Within ML-r²SCAN, K3Au5Ge (Imma, #74) is found to have an interband ε2 (1.5 eV) of 15.9. La6InS5 (C2/m, #12) was studied in ML-r2SCAN+rVV10, where its interband ε2 (1.5 eV) equals 9.6. La3Fe4Sb4O2 (I4/mmm, #139) was studied in ML-r²SCAN, where its interband ε2 (1.5 eV) equals 14.6. LaAuGaGe2 (I-4m2, #119) was studied in ML-r²SCAN, where its interband ε2 (1.5 eV) equals 29.4. Sc3Al8Zn6Ga16 (I4/mmm, #139) was studied in ML-r²SCAN, where its interband ε2 (1.5 eV) equals 53.7. Within ML-r²SCAN, Sr2PtSiTi4 (Amm2, #38) is found to have an interband ε2 (1.5 eV) of 19.6. Within ML-r²SCAN, Pd8P2Sn (Pm) is found to have an interband ε2 (1.5 eV) of 24.1. Within ML-r²SCAN, MoZnPt4 (F-43m, #216) is found to have an interband ε2 (1.5 eV) of 40.3. Within ML-r²SCAN, Sc8IrAs3S3 (R-3m, #166) is found to have an interband ε2 (1.5 eV) of 9.3. La6P5 (C2/m, #12) was studied in ML-r²SCAN, where its interband ε2 (1.5 eV) equals 5.51. Rh8P2Te (C2/m, #12) was studied in ML-r²SCAN, where its interband ε2 (1.5 eV) equals 35.1. CaIrPdSn2 (P4/nmm, #129) was studied in ML-r²SCAN, where its interband ε2 (1.5 eV) equals 20.6. Ca2Rh4GaGe3 (R-3m, #166) was studied in ML-r²SCAN, where its interband ε2 (1.5 eV) equals 20.9. Nb2MnCo9 (P4/mmm, #123) was studied in ML-r²SCAN, where its interband ε2 (1.5 eV) equals 41.4. Within ML-r2SCAN+rVV10, Ca3La4Y2Hf2ScAs12 (I4/mmm, #139) is found to have an interband ε2 (1.5 eV) of 9.8. Rh3Ge2 (P-6m2, #187) was studied in ML-r²SCAN, where its interband ε2 (1.5 eV) equals 23.6.